None of the values below was calculated or measured; each is a machine-learned estimate of what the named method would yield. Some random noise has been added.

Note that the ML-estimated HSE06 defect-pair binding energy for substitutional Zr on the Hf site next to O at an interstitial site in HfO2 (P21/c) (remark: all defects neutral) is 0.5 eV.
Based on ML-estimated r2SCAN, the bulk-to-interface segregation energy for a single Ni interstitial at the interface of Zr2Si (relaxed from COD 2310931) on Si(111) (remark: an idealized interface) is estimated at -1.3 eV.
The ML-estimated r2SCAN interfacial segregation energy for Si substituting for Ge at the interface of Ge(001) with an overlayer of GdSi (remark: an idealized interface) is 0.17 eV.
For one Li atom in an interstitial position and the Al_Si substitutional defect on neighbouring sites in SiGe, the pair binding energy (energy of the isolated neutral defects minus that of the neutral pair) expected from ML-estimated HSE06 is about 1.6 eV.
Modelling S at a site normally held by Ge located at the Ge(001)/PtAl2 boundary (remark: an idealized interface) with ML-estimated r2SCAN, one finds that the solute segregation energy (energy with the dopant at its preferred interface site less that with it in the semiconductor) is -1.9 eV.
Going by ML-estimated r2SCAN, the relaxed work of separation (cost per unit area of detaching the film, with the impurity on the more favourable face) for the Sn(100)-on-scheelite-type HfGeO4(001) interface carrying a sheet density of 8.5e14 S atoms per cm² (remark: not checked against measurements) should be 0.2 J/m².
For a vacancy whose nearest neighbours include four Zn in silicon with an extra Hf atom between lattice sites attached, the ML-estimated HSE06 trapping energy (energy released when the neutral cluster binds one more neutral interstitial) is about 2.4 eV.
If you need the pair stabilization energy (energy saved by combining two neutral defects into a neutral complex) for the Cl_As substitutional defect adjacent to Te at a site normally held by As in zinc-blende AlAs, ML-estimated HSE06 gives -0.1 eV.
We report the ML-estimated HSE06 binding energy (separated minus paired, all defects neutral) for a complex of the V_Se defect and S occupying one Se site at nearest-neighbour separation in monolayer WSe2 as about 0.8 eV.
[ML-estimated r2SCAN] The segregation energy (dopant energy at the best interface site minus that inside the semiconductor) for the Sc_i defect sitting between the Pt film and the SiGe(001) surface (remark: an idealized interface) is about -3.88 eV.
In the ML-estimated r2SCAN description of a film of Pd(111) on Zr-ended ZrB2(0001) (aluminium diboride structure) with 3.3 C atoms per square nanometre at the interface (remark: not checked against measurements), the work of separation is about 4.7 J/m2.
Note on a defect pair in InP with Pt on the In sublattice next to Au substituting for In: binding energy (separated minus paired, all defects neutral) with ML-estimated HSE06 is -0.1 eV.
The ML-estimated HSE06 pairing energy (isolated neutral defects minus neutral pair, positive if bound) for the 1NN complex of an interstitial F atom with an extra H atom between lattice sites in LaAlO3 (R-3c) is about 4.6 eV.
Entry for Mn at an interstitial site at the Ge(111) face beneath a layer of PtSi (remark: an idealized interface): ML-estimated r2SCAN segregation energy = -2.48 eV.
The predicted sequential binding energy (energy with which the preformed neutral cluster holds one further neutral interstitial) for a vacancy whose nearest neighbours include three Mg in germanium after capturing interstitial Li, using ML-estimated HSE06, is 0.92 eV.
Method: ML-estimated HSE06; property: pairing energy (isolated neutral defects minus neutral pair, positive if bound); structure: rutile TiO2 containing vanadium at an interstitial site and one Mo atom in an interstitial position as nearest neighbours; value: -0.06 eV.
